Approximate values: calculated results with some random noise added.

In this work, the binding energy (positive if they attract) (between neutral defects) for the Ge-Zn pair (Ge_Al–Zn_Al) in aluminum nitride (AlN) at the approximate DFT-HSE06 level is about 4.8 eV.
For reference, the approximate DFT-HSE06 binding energy (positive if they attract) (between neutral defects) for Sn on Ga's site next to interstitial O in beta-Ga2O3 (C2/m) is 1.25 eV.
In approximate DFT-HSE06, the binding energy (positive if they attract) (between neutral defects) associated with the F-Ga pair (F_O–Ga_Ge) in rutile GeO₂ is 4.53 eV.
If approximate DFT-HSE06 is used for the S-Si pair (S_N–Si_B) in cubic BN, the resulting binding energy (positive if they attract) (between neutral defects) is about 0.25 eV.
Approximate DFT-HSE06 binding energy (positive if they attract) (between neutral defects) for the Sc-Si pair (Sc_Zr–Si_Zr) in baddeleyite (ZrO₂): 1.03 eV.
For the N-Sr pair (N_O–Sr_Hf) in ordered Hf₀.₅Zr₀.₅O₂ (Pc, monoclinic, an ordered alloy), we find the approximate DFT-HSE06 binding energy (positive if they attract) (between neutral defects) to be 2.56 eV.
Turning to Sn on Ge's site next to a vacancy of Si in zinc-blende SiGe (F-43m, an ordered alloy) (remark: Sn_Ge(0) can rearrange into a lower defect), the approximate DFT-HSE06 binding energy (positive if they attract) (between neutral defects) amounts to 0.77 eV.
For the binding energy (positive if they attract) (between neutral defects) for the Ga-H pair (Ga_As–Hᵢ) in gallium arsenide (GaAs), the approximate DFT-HSE06 value is about 2.45 eV.
The table lists the approximate DFT-HSE06 binding energy (positive if they attract) (between neutral defects) for Al on Sc's site next to interstitial H in cubic Sc2O3 (Ia-3) as about 0.59 eV.
Method: approximate DFT-HSE06; property: binding energy (positive if they attract) (between neutral defects); structure: F on O's site next to a vacancy of O in rutile GeO2 (P42/mnm); value: about 0.5 eV.
The binding energy (positive if they attract) (between neutral defects) for the Sr-H pair (Sr_Hf–Hᵢ) in ordered Hf₀.₅Zr₀.₅O₂ (Pc, monoclinic, an ordered alloy), according to approximate DFT-HSE06, is 4.4 eV.
This section concerns the Ge-P pair (Ge_Si–P_C) in 4H-SiC, whose binding energy (positive if they attract) (between neutral defects) in approximate DFT-HSE06 is about 0.18 eV.
